formula & symmetry & system & theory & remark & result \\
\hline
PtPd2Mg4 & C2/m & (100) surface & ML-RPBE & - & electron work function 3.55 eV \\
NbLi₃S₄ & I-43m & - & ML-DFT (r2SCAN) & - & formation energy from the elements -1.36 eV per atom \\
amorphous arsenic-antimony-selenium-sulfur (45 at.% As, 19 at.% Sb, 13 at.% Se and 23 at.% S) & - & - & ML-r²SCAN+D3 & a learned potential made the glass & formation energy E_f -0.01 eV per atom \\
PtGeSe & Pca21 & at 300 K & ML-DFT (r2SCAN) & - & lattice thermal conductivity κ_pure of isotopically pure material 16.2 W m⁻¹ K⁻¹ \\
junction between ZnSTe (Te content 37.5%) and Al₀.₉₃₇₅Ga₀.₀₆₂₅As₀.₅₆₂₅P₀.₄₃₇₅ grown on GaAs(001) & - & - & ML-HSE06 with spin–orbit coupling & this method failed a lab check & conduction band discontinuity ΔEc (positive if higher in the second layer) -0.19 eV \\
Cu₂GaMg & I4/mmm & - & ML-DFT (r2SCAN) & - & ωp 7.64 eV \\
HfMgN₂ & I4₁/amd & - & ML-HSE06+D3 & - & estimated VBM–CBM gap 1.75 eV \\
ZnBeSe₂ & I-42d & - & ML-r²SCAN+rVV10 & - & average electron effective mass 0.29 m0 \\